The numbers that follow are not calculations or measurements: all are machine-learned estimates of what the specified method would give. Some random noise has been added.

For As on the Si sublattice at the Si(001) face beneath a layer of NiAs2 (remark: an idealized interface), the surrogate r2SCAN dopant segregation energy is -0.6 eV.
Modelling substitutional In located at the Si(110)/ZrSi2 boundary (remark: an idealized interface) with surrogate r2SCAN, one finds that the solute segregation energy (energy with the dopant at its preferred interface site less that with it in the semiconductor) is -1.6 eV.
For the segregation energy (minimum dopant energy over interface sites minus its energy within the semiconductor) for the B_i defect at the interface that SiGe(110) forms with Ti5Ge3 (remark: an idealized interface), the surrogate r2SCAN value is -3.1 eV.
What does surrogate HSE06 give for the binding energy (separated minus paired, all defects neutral) of a pair of adjacent defects in silicon comprising W at an interstitial site and a single W atom replacing Si? about 2.1 eV.
Surrogate HSE06 defect-pair binding energy (all species neutral, positive for attraction) for a defect pair in θ-Al2O3 with substitutional Se on the O site next to interstitial Zr: -1.1 eV.
With exchange and correlation described by surrogate HSE06, the binding energy (separated minus paired, all defects neutral) for the nearest-neighbour configuration of the Se-on-C substitution and the B_i defect in SiC (F-43m) is -0.2 eV.
The surrogate r2SCAN result for the segregation energy per dopant atom of interstitial Ta at the interface of SiGe(001) with an overlayer of HfSi2 (remark: an idealized interface) is -2.0 eV.
As for vanadium substituting for Ti directly beside interstitial Pd in anatase TiO2, the binding energy (drop in energy from two distant neutral defects to one neutral pair) with surrogate HSE06 comes out at 0.6 eV.
Note that the surrogate HSE06 defect-pair binding energy (all species neutral, positive for attraction) for the first-neighbour pair formed by a single Cr interstitial and H substituting for As in zinc-blende AlAs is 2.1 eV.
System: W at an interstitial site at the interface that Ge(001) forms with PtAl2 (relaxed from COD 9009032) (remark: an idealized interface); functional: surrogate r2SCAN; segregation energy per dopant atom: -3.82 eV.
Result for the 1NN complex of Mn substituting for Si with the F interstitial in Si2N2O, surrogate HSE06 level, neutral-pair binding energy (positive when the pair is more stable than its separate neutral parts): about 2.3 eV.
Modelling Ni(001) on X2 oxyorthosilicate-type Y2SiO5(001) with O at a dose of 6.2e14 cm^-2 where the two meet (remark: this method failed a lab check: a work of adhesion's change between two substrates) with surrogate r2SCAN+rVV10, one finds that the relaxed separation energy per unit area is 0.9 J/m².
With the surrogate r2SCAN functional, the segregation energy per atom (most stable interface position minus a position inside the semiconductor) for one As atom in place of a host Si atom placed at the Yb-on-SiGe(001) interface (remark: an idealized interface) works out to about -1.99 eV.
Question: For the Pt interstitial at the plane of contact between ScGa (relaxed from COD 2310243) and SiGe(110) (remark: an idealized interface), what is the segregation energy (energy change on moving the dopant from inside the semiconductor to its most stable interface site) in surrogate r2SCAN? Answer: -2.0 eV.
Our surrogate HSE06 estimate of the neutral-state binding energy for a single Hf vacancy immediately neighbouring one Ge atom in place of a host Hf atom in Hf0.5Zr0.5O2 in hafnia's polar orthorhombic form, with Hf and Zr in alternate (001) planes is 0.18 eV.
We consider the Ag(111)/Ni2Si(210) (Co2Si structure) stack with Cr at a dose of 7.3e14 cm^-2 between the layers (remark: this method has passed no lab check, and failed one on pairs that react), for which the surrogate r2SCAN+rVV10 impurity-modified work of separation is 2.7 J/m2.
Note that the surrogate HSE06 binding energy (separated minus paired, all defects neutral) for B substituting for Si adjacent to Ag at a site normally held by Si in Si (Fd-3m) is about 0.3 eV.
